Surrogate-model predictions

We ran estimated r2SCAN+rVV10 on Pd4Se(100) on CuAl(001) and found that its W_sep is 4.2 J/m2. We ran estimated r2SCAN+rVV10 on In6S7(101) on MgAl2Se4(0001) and found that its W_sep is 0.22 J/m2.